Values estimated by a neural network for known or invented materials:

With ML-r2SCAN+rVV10, we obtain for monolayer BiOCl on Cd(0001) a unrelaxed work of separation of 0.3 J/m².

Calculations on the (11-24) surface plane of Cu2SnZr [P63/mmc] with an ML model of the study of adsorption in HSE06+D4 (starting from r2SCAN's structures) yield an adsorption energy of O by HSE06+D4 of -1.7 eV.

With ML-BEEF-vdW, on RPBE's structures, we obtain for the (110) surface of Zr4Rh3Ir [I4/mmm] an adsorption energy of OOH by BEEF-vdW of 1.9 eV.

Calculations on Ba2ZnIrO6 [P21/c] with ML-r2SCAN yield a predicted band gap of 0.7 eV.

With ML-r2SCAN+U, we obtain for As7Mn10O8S35Sr7Te [P21] a predicted band gap of 1.2 eV.

Calculations on a-SiO2/(Be,Ti)Ox/a-HfO2 (Be:Ti = 75:25 in the interlayer) with ML-r2SCAN (remark: a learned potential made the glass; this method failed a lab check; the HfO2 is largely crystalline) yield a threshold shift of 0.12 V.

With ML-r2SCAN, we obtain for Ru2Si on GaN(0001) an interface energy of 1.9 J/m².

With ML-r2SCAN, we obtain for Ba6CuAgN2OF6 [Imm2] a predicted band gap of 1.0 eV.

Calculations on In4Pt4Si2Sr3Zn2 [Cm] with ML-r2SCAN yield a bulk modulus of 79 GPa.

With ML-r2SCAN, we obtain for Ba2O12Si3Ti2 [P2] (at a temperature of 300 K) an isotopically pure lattice thermal conductivity of 3.2 W/(m K).

Calculations on a silicon vacancy (V(Si)) in H6SSi2 [Pbcn] (in the growth regime where the defect forms most readily) with ML-r2SCAN with HSE06 band edges (remark: further charges may be stable) yield a formation energy with Fermi level in mid gap of 2.3 eV.

Calculations on the (1-10) surface plane of B2BaGeS6 [P1] (from the bulk band edges) with ML-r2SCAN+rVV10 yield an ionization energy of 6.0 eV.

With ML-r2SCAN+rVV10, we obtain for S3SeZn4 [R3m] a hole mass of 0.8 m_e.

Calculations on the AgZn/β-Ga2O3 (010) metal-semiconductor junction with ML-r2SCAN with HSE06 band edges (remark: this method failed a lab check) yield an electron barrier of 0.9 eV.

With ML-r2SCAN, we obtain for glassy Sn68Si3H29 (at.%, 1.976 g/cm3) (remark: a learned potential made the glass) a static dielectric constant of 20.

With ML-r2SCAN+rVV10, we obtain for Cs4OAt2 [Pbam] a formation energy of -1.4 eV/atom.

Calculations on a dilute Pd dopant in chromium [Im-3m] with ML-r2SCAN yield a heat of solution from its element of 0.5 eV.

Calculations on the CoSi2/c-BN (110) metal-semiconductor junction with ML-r2SCAN yield an interface energy of 3.9 J/m².

With ML-r2SCAN+rVV10, we obtain for C8H24Ge4CrN2S10 [I-4] a mean electron effective mass of 6 m_e.

With ML-r2SCAN with HSE06's shift, we obtain for amorphous Si62Hf38 oxide (remark: a learned potential made the glass; this method failed a lab check) a predicted Tauc gap of 6.2 eV.

With ML-r2SCAN+rVV10, we obtain for glassy (In2O3)0.667(SiO2)0.183(SnO2)0.083(WO3)0.067 (remark: a learned potential made the glass) a formation energy of -2.0 eV/atom.

Calculations on the a-ZrO2/Al3Cu interface with ML-r2SCAN (remark: a learned potential made the glass; this method failed a lab check) yield an effective work function of 3.6 eV.

With ML-r2SCAN+rVV10, we obtain for glassy Sr0.89Ca0.11O0.58N0.28 (remark: a learned potential made the glass) a density of 4.1 g/cm³.

With ML-HSE06, we obtain for substitutional bromine on the sulfur site (Br(S)) in ruthenium disulfide [Pa-3] (remark: further charges may be stable) a transition level above valence band (+1/0) of 1.6 eV.

Calculations on Ir2RhSb [I-4m2] with ML-r2SCAN yield a plasma frequency of 4.5 eV.

Calculations on Mo-terminated Mo3Si (001) (A15 type) with a Pb (001) overlayer with ML-r2SCAN+rVV10 (remark: this method failed a lab check) yield a work of separation of 2.0 J/m².

Calculations on BiBr10Ca4Mn4Sb [P212121] with ML-r2SCAN+rVV10 yield a shear modulus of 11 GPa.

Calculations on glassy (MgO)0.48(HfO2)0.377(Al2O3)0.143 with ML-r2SCAN+rVV10 (remark: a learned potential made the glass) yield a density of 5.8 g/cm³.

With ML-HSE06, we obtain for niobium oxyphosphate [Pna21] an electronic permittivity of 3.5.

With ML-r2SCAN+rVV10, we obtain for glassy Al0.51Hf0.32Si0.17O1.36N0.26 (remark: a learned potential made the glass) a Young's modulus of 149 GPa.

Calculations on the Zr3Cu4Si2/InGaP2 (110) metal-semiconductor junction with ML-r2SCAN yield an interface energy of 0.1 J/m².

Calculations on Zn15Ca2Ge15As32 [P-4] with ML-HSE06 yield a formation energy of -0.2 eV/atom.